Estimates, from a fitted model

# ML-estimated static dielectric constant
FeCrGd2S6 is 22.8
GdClMoO4 is 10.2
HoMnTe2BrO6 is 11.8
PtBaF6 is 6.8
Sn2Ga2Zn2Se9 is 10.6
MnF4 is 5.5
CsNd(MoO4)2 is 10.5
Ga2Lu6Gd3S12I9 is 10.2
Cd3Br2O2 is 10.8
BeCa2Ge2O7 is 12.9
CsCl0.05Br0.95 is 6.5
V3Ta2TbBa5O19 is 14.2
HfBaGe3O9 is 9.3
MnKTeO5 is 9.7
PtMnSr2O6 is 20.1
orthorhombic Gd0.83Lu0.17CoO2.968 (#62) is 18.4